# Approximate values from a learned model for real and hypothetical materials (not simulated directly)

| formula | space group | system | method | remark | result |
|---|---|---|---|---|---|
| Au$_4$GaBi$_5$ | C2/m | - | ML-r2SCAN | - | E$_{coh}$ (SOC) 2.62 eV per atom |
| CdSiAsP | I2$_1$2$_1$2$_1$ | Nb$_\text{Si}$ center | ML-HSE06 | further charges may be stable | (+/0) defect level below the bottom of the conduction band 1.22 eV |